Estimates for ideal, clean interfaces

formula  functional  remark  W_sep [J/m2]
orthorhombic TiSi(210)/tetragonal TaMoN(001) junction  ML-estimated r2SCAN+rVV10  -  1.58
rhombohedral Sr₂NBr(0001)/B1 LiF(100) junction  ML-estimated r2SCAN+rVV10  -  0.14
hexagonal Tm(10-10)/tetragonal MnIr(112) junction  ML-estimated r2SCAN+rVV10  -  3.78
orthorhombic AlGaN₂(110) [wurtzite (10-10)]/tetragonal K₂PtCl₄(111) junction  ML-estimated r2SCAN+rVV10  -  0.57
monoclinic CoGe(100)/hexagonal Cr₂AlC(0001) junction  ML-estimated r2SCAN+rVV10  -  4.3
orthorhombic LaInO₃(100)/orthorhombic BiInO₃(100) junction  ML-estimated r2SCAN+rVV10  -  2.47
Fd-3m LaNi2(110) on P63/mmc MnBi(10-10)  ML-estimated r2SCAN+rVV10  -  1.96
P4/mbm V3B2(100) on Fm-3m ZrN(100)  ML-estimated r2SCAN+rVV10  -  3.29
P213 CoSi(100) on Fm-3m AcH2(111)  ML-estimated r2SCAN+rVV10  -  2
monoclinic Y₂MoO₆(100)/rhombohedral Ga₂O₃(10-11) junction  ML-estimated r2SCAN+rVV10  -  1.37
B2 TlCl(110)/skutterudite IrSb₃(110) junction  ML-estimated r2SCAN+rVV10  -  0.63
rutile-type RuO₂(101)/orthorhombic GdAlO₃(110) junction  ML-estimated r2SCAN+rVV10  this method failed a lab check: work of separation  2.1